Estimates for ideal, clean interfaces

According to estimated r2SCAN+rVV10, PdCoO2(0001) on a LiBr(100) substrate (remark: this method failed a lab check: work of separation) has a work of separation of 1.27 J/m².
According to estimated r2SCAN+rVV10, Zn(0001) on a Nb3S4(10-10) substrate has a work of separation of 1.42 J/m².
At the estimated r2SCAN+rVV10 level, ScB2(0001) on a BaGeO3(001) substrate (remark: this method failed a lab check: work of separation) shows a work of separation of 1.12 J/m².
According to estimated r2SCAN+rVV10, SiC(100) [F-43m] on a CaBr2(100) substrate has a work of separation of 1.52 J/m².
At the estimated r2SCAN+rVV10 level, VP(10-10) on a hexagonal CdS(11-20) substrate (remark: this method failed a lab check: work of separation) shows a work of separation of 0.63 J/m².
At the estimated r2SCAN+rVV10 level, Ta5N6(10-10) on a Bi2TeO6(010) substrate (remark: this method failed a lab check: work of separation) shows a work of separation of 4.53 J/m².
At the estimated r2SCAN+rVV10 level, WC(10-11) on a TiN(100) substrate shows a work of separation of 2.68 J/m².
According to estimated r2SCAN+rVV10, HfPdSn(100) on a MoSe2(0001) substrate has a work of separation of 0.74 J/m².
According to estimated r2SCAN+rVV10, Cu(111) on a Cr(100) substrate has a work of separation of 2.95 J/m².
At the estimated r2SCAN+rVV10 level, Pm-3m Ba3SnO(100) on Fm-3m Pt(100) shows a work of separation of 3.12 J/m².
At the estimated r2SCAN+rVV10 level, YPd3(100) on a KCl(100) substrate (remark: this method failed a lab check: work of separation) shows a work of separation of 0.45 J/m².
According to estimated r2SCAN+rVV10, IrO2(101) on a PtGe(011) substrate has a work of separation of 1.65 J/m².
According to estimated r2SCAN+rVV10, Rh(111) on a RuSi(100) substrate (remark: this method failed a lab check: work of separation) has a work of separation of 4.49 J/m².
According to estimated r2SCAN+rVV10, NiMnSb(110) on a LaOS(110) substrate (remark: this method failed a lab check: work of separation) has a work of separation of 1.29 J/m².
At the estimated r2SCAN+rVV10 level, Pnma Ni2Ge(100) on Fm-3m Pt(111) shows a work of separation of 3.61 J/m².
At the estimated r2SCAN+rVV10 level, CoPt(001) on a NdCd(110) substrate shows a work of separation of 3.64 J/m².
At the estimated r2SCAN+rVV10 level, ScPt3(111) on a Fe2O3(01-12) substrate (remark: this method failed a lab check: work of separation) shows a work of separation of 2.19 J/m².
According to estimated r2SCAN+rVV10, GeSe(100) on an AlF3(01-12) substrate has a work of separation of 0.2 J/m².
At the estimated r2SCAN+rVV10 level, P63/mmc Zr(10-10) on Fm-3m Cu(111) shows a work of separation of 3.52 J/m².
According to estimated r2SCAN+rVV10, NaCl(110) on a LiF(100) substrate has a work of separation of 0.3 J/m².
At the estimated r2SCAN+rVV10 level, Cu(100) on an Ag2BaS2(10-11) substrate (remark: this method failed a lab check: work of separation) shows a work of separation of 1.21 J/m².
According to estimated r2SCAN+rVV10, Imma BaAg2(011) on I4/mcm Mo5Ge3(101) has a work of separation of 1.76 J/m².
According to estimated r2SCAN+rVV10, TeO3(11-20) on a RuGa2(001) substrate has a work of separation of 3.37 J/m².
According to estimated r2SCAN+rVV10, I-42d ZnSnSb2(110) on Pm-3m CsBr(110) has a work of separation of 0.26 J/m².
At the estimated r2SCAN+rVV10 level, Ta2Si(101) on an Ag(110) substrate shows a work of separation of 2.57 J/m².
At the estimated r2SCAN+rVV10 level, Ti3SiC2(0001) on an YCo5(11-21) substrate shows a work of separation of 4.56 J/m².
According to estimated r2SCAN+rVV10, Bi2Ru2O7(100) on a Ni2Si(100) substrate has a work of separation of 2.13 J/m².
According to estimated r2SCAN+rVV10, NaF(001) (rock salt structure) with a RuAl(110) overlayer (remark: this method failed a lab check: a work of adhesion's change between two substrates) has a work of separation of 0.36 J/m².
According to estimated r2SCAN+rVV10, Nb3Pt(100) on a MnAl(001) substrate has a work of separation of 4.37 J/m².
At the estimated r2SCAN+rVV10 level, ScPt3(100) on a VP(10-10) substrate shows a work of separation of 3.45 J/m².
According to estimated r2SCAN+rVV10, C(110) (diamond structure) with an Ag(001) overlayer (remark: this method failed its lab check) has a work of separation of 2.04 J/m².
According to estimated r2SCAN+rVV10, Ta2Si(112) on a Sb2Te(0001) substrate has a work of separation of 2.21 J/m².